# Neural-network predictions for real and hypothetical materials (not first-principles results)

compound; space group; functional; remark; result
BaBrGaO₄Sr₂; #12; ML-DFT (r2SCAN); -; εs 13.9
GaAs₀.₁₈₇₅Sb₀.₈₁₂₅/AlAs interface on InSb(001); -; ML-HSE06+SOC; this method failed a lab check; valence band discontinuity ΔEv (positive if higher in GaAs₀.₁₈₇₅Sb₀.₈₁₂₅) 0.61 eV
melt-quenched amorphous iron-titanium-boron (72 at.% Fe, 12 at.% Ti and 16 at.% B); -; ML-DFT (r2SCAN); a learned potential made the glass; density ρ 6.98 g/cm^3
Ge₃HfSc₂; #63; ML-DFT-PBEsol; -; ΔEf -0.81 eV atom⁻¹